ML-r2SCAN+U and HSE06 gives Sr3TaMn2TeO11 [Pmm2] a static dielectric constant ε0 of 23.9.
ML-r²SCAN gives rubidium lead fluoride [No. 161] a static dielectric constant ε0 of 12.2.
ML-r2SCAN and r2SCAN+rVV10 predicts that Mg3Eu4Ca8S15 [No. 12] has a static dielectric constant ε0 of 13.0.
ML-B3LYP gives Be7La2Si7O24 [No. 9] a static dielectric constant ε0 of 8.7.